Estimated by a model fitted to DFT

1. monoclinic HfO2 (P2_1/c), interstitial Ni atom next to Re replacing Hf (Ni_i–Re_Hf): ML-estimated hybrid DFT (HSE06) (remark: shallow levels aren't counted) transition level above valence band (+1/0) 3.63 eV